# Estimates from a network trained on simulations for real and hypothetical materials

MgIr2Zn3Ge2 (space group P3m1) / ML-DFT (r2SCAN) / sound velocity v_T (shear mode) 2.51 km s⁻¹
CFe3Hf (space group P4/mmm) / ML-DFT (r2SCAN) / sound velocity v_T (shear mode) 2.91 km s⁻¹